Estimates, from a fitted model

Columns: ML-estimated highest phonon frequency ω_max [meV]; ML-estimated θ_D [K]; ML-estimated thermal conductivity λ [W/(m K)]; ML-estimated polycrystalline shear modulus [gigapascals]
Pr3W(BrO2)3 = 93, 289, 1.3, 41.8
Gd2MgSnO6 = 83, 456, 3.6, 82
P2Pt3S8 = 83, 177, 4.0, 12.5
Na2Mg6Ge3TeO16 = 110, 542, 3.0, 56
Hf3P2O11 = 140, 486, 6.5, 82
MnO2.8Te0.2Mg = 83, 579, 4.0, 74
Bi5FeO12 = 83, 282, 1.9, 43.4
EuSn0.04Ga3.96 = 28, 254, 13, 30.2